{"formula": "ThNiSi", "sg": "#62", "xc": "ML-r2SCAN", "rigidity modulus [GPa]": 47.7}
{"formula": "Ba2ThSe4", "sg": "Pbam", "xc": "ML-r2SCAN+rVV10", "rigidity modulus [GPa]": 20.8}
{"formula": "Ba2Pd3Ga", "sg": "#63", "xc": "ML-r2SCAN", "rigidity modulus [GPa]": 17.2}
{"formula": "Na4Ti3S8", "sg": "#213", "xc": "ML-r2SCAN", "rigidity modulus [GPa]": 19.4}
{"formula": "SrAl2Te2S2", "sg": "#166", "xc": "ML-r2SCAN", "rigidity modulus [GPa]": 12.7}
{"formula": "Sc2Bi4S13", "sg": "#47", "xc": "ML-r2SCAN+rVV10", "rigidity modulus [GPa]": 22.0}
{"formula": "La7TiGa14Ni2Bi8", "sg": "#66", "xc": "ML-r2SCAN+rVV10", "rigidity modulus [GPa]": 39.4}
{"formula": "Cs3Cu4SnGe3S7", "sg": "Pm", "xc": "ML-r2SCAN+rVV10", "rigidity modulus [GPa]": 13.3}
{"formula": "Ce3Ti3FeSbO16", "sg": "P1", "xc": "ML-r2SCAN+U", "rigidity modulus [GPa]": 76}
{"formula": "CaNbO3", "sg": "#2", "xc": "ML-r2SCAN", "rigidity modulus [GPa]": 60}
{"formula": "Ta2Ti4Sn2N9", "sg": "#164", "xc": "ML-r2SCAN", "rigidity modulus [GPa]": 56}
{"formula": "K3AlSb3Se8", "sg": "#5", "xc": "ML-r2SCAN+rVV10", "rigidity modulus [GPa]": 9.7}